# Properties predicted by machine learning

Compound & Space group & System & Functional & Formation energy of a close antisite pair [eV] \\
\hline
Co5Al3 & P4/mmm & Co and Al on each other's sites, charge: 0 & ML-DFT-r2SCAN & 0.60 \\